ML-r2SCAN+rVV10 predicts that amorphous La86Zr14 oxide (remark: a learned potential made the glass) has a cation coordination number (mean) of 6.4.
ML-r2SCAN+rVV10 predicts that melt-quenched amorphous Al-Zr-Ta-O (cation ratio Al:Zr:Ta = 87:11:2) (remark: a learned potential made the glass) has a cation coordination number (mean) of 4.8.